Within ML-DD-RSH-CAM, chlorine incorporated on the oxygen sublattice (Cl_{O}) in NaPbB5O9 in P2_1/c (remark: further charges may be stable) is found to have a (0/-) thermodynamic transition level below the conduction band edge of 1.62 eV.
Cu9As4P2O24 in P2_1 was studied in ML-r²SCAN, where its m*_DOS (electrons) equals 6.3 mₑ.
Cu2GaP3 in Cc was studied in ML-r²SCAN, where its smallest eigenvalue of the unscreened plasma frequency tensor equals 3.59 eV.
Within ML-r²SCAN, TiMo6N2S6 in R-3 is found to have a calculated density of 6.00 g/cm3.